# Surrogate-model predictions for real and hypothetical materials

Calculations on Ca$_5$O$_{13}$Ti$_3$ (P$\bar{6}$) with ML-r2SCAN+rVV10 yield a ΔH$_f$ of -3.04 eV atom⁻¹.

With ML-r2SCAN, we obtain for Co$_3$Cu$_5$ (R$\bar{3}$m) a ΔH$_f$ of 0.08 eV atom⁻¹.

With ML-r2SCAN+rVV10, we obtain for In(OH)Cl3·3H2O (P21/c) a ΔH$_f$ of -1.25 eV atom⁻¹.

With ML-r2SCAN, we obtain for Cs$_3$H$_8$Pa (I4/mmm) a ΔH$_f$ of -0.35 eV atom⁻¹.